Compound	Symmetry	System	Theory	Result
niobium molybdenum carbide Nb10Mo2C11	Cm, No. 8	(101) face	ML-r2SCAN	surface energy 1.72 J/m2
BeSc22TcGe24Au24	P1, No. 1	-	ML-HSE06	estimated band gap 0.00 eV